Machine-learning estimates, not calculations

compound, functional, remark, result
ScSi(001)/Cr5B3(112) junction, ML-estimated r2SCAN+rVV10, -, work of interfacial separation 3.34 J m⁻²
Pm-3m ScPd3(110) on P63/mcm Hf5Si3(10-11), ML-estimated r2SCAN+rVV10, -, work of interfacial separation 4.1 J m⁻²
Mo3Si(100)/OsSi(100) junction, ML-estimated r2SCAN+rVV10, this method failed a lab check: work of separation, work of interfacial separation 5.45 J m⁻²
Nb(110) on GeO2(100) (rutile structure), ML-estimated r2SCAN+rVV10, this method failed a lab check: a work of adhesion's change between two substrates, work of separation (WoS) 3.64 J m⁻²
NiSb2(010)/Sc2O2S(0001) junction, ML-estimated r2SCAN+rVV10, this method failed a lab check: work of separation, work of interfacial separation 0.33 J m⁻²
CuZn(110) on La-ended La2SiO5(010) (X1 oxyorthosilicate structure), ML-estimated r2SCAN+rVV10, this method failed a lab check: a work of adhesion's change between two substrates, work of separation (WoS) 0.88 J m⁻²
SrGa4(112)/YSb(100) junction, ML-estimated r2SCAN+rVV10, -, work of interfacial separation 1.08 J m⁻²
TaB(111)/Ho2O2Se(01-11) junction, ML-estimated r2SCAN+rVV10, this method failed a lab check: work of separation, work of interfacial separation 1.78 J m⁻²
P63mc ZnO(10-10) on Pca21 ZrO2(100), ML-estimated r2SCAN+rVV10, -, work of interfacial separation 1.59 J m⁻²
ScGe(010)/Ti5Si3(10-11) junction, ML-estimated r2SCAN+rVV10, -, work of interfacial separation 2.69 J m⁻²
P63/mcm Zr5Al3C(10-11) on P4/mmm FePt(001), ML-estimated r2SCAN+rVV10, -, work of interfacial separation 4.19 J m⁻²
Rh(110)/SrHfO3(001) junction, ML-estimated r2SCAN+rVV10, this method failed a lab check: work of separation, work of interfacial separation 1.71 J m⁻²
PdCoO2(0001)/Cu2SnTe3(121) junction, ML-estimated r2SCAN+rVV10, -, work of interfacial separation 2.78 J m⁻²
LaPd3(100)/Cd(0001) junction, ML-estimated r2SCAN+rVV10, -, work of interfacial separation 2.65 J m⁻²
Pmmn CuTe(001) on Im-3m Fe(110), ML-estimated r2SCAN+rVV10, -, work of interfacial separation 1.5 J m⁻²
Ag(111) on YB2(10−11), ML-estimated r2SCAN+rVV10, "this method has passed no lab check, and failed one on pairs that react", work of separation (WoS) 2 J m⁻²
P63/mmc Nb4AlC3(0001) on Fm-3m SrF2(111), ML-estimated r2SCAN+rVV10, this method failed a lab check: work of separation, work of interfacial separation 0.53 J m⁻²
Mo(100)/NbP(001) junction, ML-estimated r2SCAN+rVV10, -, work of interfacial separation 4.33 J m⁻²
LaSe(100)/Cr3C2(101) junction, ML-estimated r2SCAN+rVV10, -, work of interfacial separation 2.49 J m⁻²
Pd3Te2(110)/Mo2N(100) junction, ML-estimated r2SCAN+rVV10, -, work of interfacial separation 2.57 J m⁻²
HfTe2(0001)/Hf2Ge(101) junction, ML-estimated r2SCAN+rVV10, -, work of interfacial separation 1 J m⁻²
Ir3Ge7(110)/RbPrSe2(10-14) junction, ML-estimated r2SCAN+rVV10, this method failed a lab check: work of separation, work of interfacial separation 0.88 J m⁻²
YGe(001)/ZrSi(010) junction, ML-estimated r2SCAN+rVV10, -, work of interfacial separation 1.91 J m⁻²
P63/mmc Ru(0001) on I4/mcm Ta2B(211), ML-estimated r2SCAN+rVV10, -, work of interfacial separation 5.72 J m⁻²